Surrogate-model predictions

Within estimated HSE06, an Ag atom occupying a Cu site next to a P atom occupying a Cu site in cuprite Cu2O is found to have a binding energy for E_F pinned at the conduction band's bottom of 0.28 eV. Tantalum migration by the interstitial mechanism in ZrSiO4 (space group I41/amd) (zircon-type, charge +5) was studied in ML-estimated r2SCAN, where its diffusion barrier equals 1.05 eV.